Surrogate-model predictions for materials that may not exist (not calculations):

Within ML-r2SCAN meta-GGA, amorphous Mg82Al18 oxynitride with 12% N (remark: a learned potential made the glass) is found to have a static relative permittivity εr of 10.0. Within ML-r2SCAN meta-GGA, a-Sn-In-Ga-O (cation ratio Sn:In:Ga = 51:32:17) (remark: a learned potential made the glass) is found to have a static relative permittivity εr of 14.8. a-SiBZrOx (Si:B:Zr = 72:24:4) was studied in ML-r2SCAN meta-GGA (remark: a learned potential made the glass), where its static relative permittivity εr equals 3.94. amorphous Sb13Sn3Se84 was studied in ML-r2SCAN meta-GGA (remark: a learned potential made the glass), where its static relative permittivity εr equals 13.7. a-SiBOx (Si:B = 63:37) was studied in ML-r2SCAN meta-GGA (remark: a learned potential made the glass), where its static relative permittivity εr equals 3.64. a-BiAlSnOx (Bi:Al:Sn = 72:14:14) was studied in ML-r2SCAN meta-GGA (remark: a learned potential made the glass), where its static relative permittivity εr equals 22.1. Within ML-r2SCAN meta-GGA, a-NaSnZrOx (Na:Sn:Zr = 47:32:21) (remark: a learned potential made the glass) is found to have a static relative permittivity εr of 13.2. Within ML-r2SCAN meta-GGA, amorphous H82Zr18 oxynitride with 14% N (remark: a learned potential made the glass) is found to have a static relative permittivity εr of 10.3. Within ML-r2SCAN meta-GGA, amorphous Ge40Sb24Se36 (remark: a learned potential made the glass) is found to have a static relative permittivity εr of 25.7. a-(Zr0.82Hf0.18)O2 was studied in ML-r2SCAN meta-GGA (remark: a learned potential made the glass), where its static relative permittivity εr equals 23.4. amorphous Sn57Zn32Si6Hf5 oxide was studied in ML-r2SCAN meta-GGA (remark: a learned potential made the glass), where its static relative permittivity εr equals 14.3. a-In–H (59 at.% In and 41 at.% H, 2.042 g/cc) was studied in ML-r2SCAN meta-GGA (remark: a learned potential made the glass), where its static relative permittivity εr equals 19.1.